ML-r2SCAN+rVV10 predicts that a cubic magnesium stannide (111)/cubic zinc telluride (110) junction (remark: this method failed a lab check) has a separation work of 0.53 J/m2. ML-DFT-r2SCAN gives HfSi₇O₁₆ [No. 119] (remark: without LO-TO splitting) a highest optical phonon frequency at Γ of 1237 cm-1. ML-r2SCAN+rVV10 on a learned potential's paths gives migration of the Cl interstitial in CdCl₂·H₂O [No. 12] (ion charge: 2, path: the easiest) a barrier height for migration of 0.33 eV. ML-DFT-r2SCAN gives Sc₄Cu₂SnZn [No. 166] a modulus of rigidity (G) of 42.2 GPa. ML-DFT-r2SCAN gives the (112̄0) face of KInB₂N₂ [No. 157] a WF of 2.93 eV. ML-DFT-r2SCAN predicts that the (10-11) surface of GeS3 [P-3m1] has an ionization potential of 5.90 eV. ML-r2SCAN+rVV10 gives Sb₂₅Se₄₁Te₃₄ glass (remark: a learned potential made the glass) a Young's modulus of 19.8 GPa. ML-DFT-r2SCAN predicts that Ca₇H₁₂Br₂ [No. 174] has a hole mass of 3.5 m_0.